Rough figures, taken from calculations and perturbed at random.

What does approximate HSE06 hybrid DFT give for the binding energy (neutral defects, > 0 is attractive) of Ge on La's site next to Hf on La's site in hexagonal La2O3 (P-3m1) (remark: the host may rearrange around Ge_La–Hf_La(0); a level of Hf_La(0) may be missing)? 2.68 eV.
For the binding energy (neutral defects, > 0 is attractive) for the Ca–C complex (Ca_Ga–C_Ga) in GaN, the approximate HSE06 hybrid DFT value is 4.59 eV.
Approximate HSE06 hybrid DFT | B on Ga's site next to S on N's site in wurtzite GaN (P63mc) | binding energy (neutral defects, > 0 is attractive) | about 1.26 eV
Modelling the P–Au complex (P_Si–Au_Si) in Si with approximate HSE06 hybrid DFT, one finds that the binding energy (neutral defects, > 0 is attractive) is 1.6 eV.
The approximate HSE06 hybrid DFT binding energy (neutral defects, > 0 is attractive) for the H–N complex (H_i–N_O) in cuprite (Cu2O) is about 2.1 eV.
Within approximate HSE06 hybrid DFT, the binding energy (neutral defects, > 0 is attractive) for N on C's site next to Si on C's site in C (Fd-3m) comes to about 1.1 eV.
The approximate HSE06 hybrid DFT prediction for the binding energy (neutral defects, > 0 is attractive) of Te on As's site next to Te on As's site in CuAu-I ordered InGaAs2 (P-4m2, an ordered alloy) is about -0.2 eV.
System: Ge on C's site next to P on C's site in C (Fd-3m); functional: approximate HSE06 hybrid DFT; binding energy (neutral defects, > 0 is attractive): -2.19 eV.
